Crystal	Space group	Method	Remark	Result
c-BN(001)/Pd2Ga interface	-	ML-r2SCAN with HSE06 band edges	this method failed a lab check	electron barrier 3.36 eV
Lu2ZnRhO6	Cmme	ML-r2SCAN+U	-	formation energy -2.51 eV/atom